Machine-learning estimates, not calculations

{"compound": "Pm-3m YbPd(111) on Pm-3m KMgF3(110)", "method": "ML-r2SCAN+rVV10", "remark": "this method failed a lab check: work of separation", "work of separation [J/m²]": 0.92}
{"compound": "Mg(101̄0) on CoSn(0001)", "method": "ML-r2SCAN+rVV10", "work of separation [J/m²]": 2.43}